Formula	Functional	Work per unit area to rigidly separate the interface [J/m^2]
W(110)–monolayer GaSe interface	ML-r²SCAN+rVV10	1.8
Pb(111)–monolayer arsenene interface	ML-r²SCAN+rVV10	0.4
Ir(110)–monolayer GaTe interface	ML-r²SCAN+rVV10	1.6
monolayer WSe2 on TaC(100)	ML-r²SCAN+rVV10	0.6
Sb(01-12)–monolayer BiOI interface	ML-r²SCAN+rVV10	0.3
As(0001)–monolayer BiOBr interface	ML-r²SCAN+rVV10	0.2
VN(100)–monolayer WSSe (S side down) interface	ML-r²SCAN+rVV10	0.6
Mo(111)–monolayer GaSe interface	ML-r²SCAN+rVV10	2.4
monolayer ZrS3 on VTe2	ML-r²SCAN+rVV10	0.3
Al(100)–monolayer TiS3 interface	ML-r²SCAN+rVV10	2.4
monolayer MoS2 on Pd(110)	ML-r²SCAN+rVV10	1.7
Tl(0001)–monolayer InSe interface	ML-r²SCAN+rVV10	0.4